| Compound | Symmetry | Theory | E-modulus [GPa] |
|---|---|---|---|
| BaLaCrMoO6 | Pc | ML-r²SCAN+U | 213 |
| Lu6Co2Po2BrO6 | P2 | ML-r²SCAN | 84 |
| Sr4Ca7Mg4BiP9 | P3m1 | ML-r²SCAN | 84 |
| Ta2H3Ir2O3 | P-1 | ML-r²SCAN | 161 |
| PtAu | Fd-3m | ML-r²SCAN | 111 |
| CsCa9Te12S6 | P-3m1 | ML-r²SCAN+rVV10 | 40.5 |
| TaCo2 | Cmcm | ML-r²SCAN | 228 |
| MoAl | Immm | ML-r²SCAN+rVV10 | 268 |
| Fe2IrO5 | Imm2 | ML-r²SCAN+U | 161 |
| Ba2InN | P3 | ML-r²SCAN | 25.9 |
| Sc3BeGa10Cu2 | I-43d | ML-GGA-PBEsol | 118 |
| ordered Ta0.5Nb0.5Ru | P4/mmm | ML-r²SCAN | 218 |
| Cs2LiLuCl6 | Fm-3m | ML-r²SCAN+rVV10 | 40.2 |
| Zr2B5 | C2/c | ML-r²SCAN | 422 |
| Ca2LaMg2Ge2O8(PO4) | I41/acd | ML-r²SCAN | 176 |
| Mn3Cr4Ge3Sb2Te18 | R3 | ML-r²SCAN | 52 |
| Sn3V(AsO4)6 | R3 | ML-r²SCAN+U | 77 |
| Rb15Nb2Si5N3O15F30 | P63/mmc | ML-r²SCAN | 29.5 |
| Cu3TiSi2O9 | Pmma | ML-r²SCAN+U | 123 |
| Ta6Ti5Ag6Ge2W3O41 | P-1 | ML-r²SCAN | 133 |
| Al3Cr3Ga2Sn2F25 | P-1 | ML-r²SCAN+U+rVV10 | 61 |
| Y2LuHf4S10 | Cm | ML-r²SCAN | 119 |
| Os2B | Fddd | ML-LDA | 440 |
| MnZnGaCu3 | I4/mmm | ML-r²SCAN | 111 |
| Pt3AsH | Pm-3m | ML-r²SCAN+rVV10 | 98 |
| BaNi2(AsO4)2 | R-3 | ML-r²SCAN | 111 |
| LaUS3 | I4/mcm | ML-r²SCAN | 93 |
| Pd5Si3 | R-3m | ML-r²SCAN | 126 |
| Zr4CrBi2 | I4/mcm | ML-r²SCAN | 113 |
| Li2TiVO4 | P2/m | ML-r²SCAN+U | 211 |
| SnSiF6 | C2/m | ML-r²SCAN | 42.0 |
| ZrV2Se4 | Cm | ML-r²SCAN+rVV10 | 105 |